{"formula": "BaMn2SbP", "sg": "I4mm", "xc": "ML-DFT (r2SCAN)", "mean lattice thermal conductivity with one isotope of each element at 300 K by the Boltzmann equation in r2SCAN [W/(m K)]": 3.19}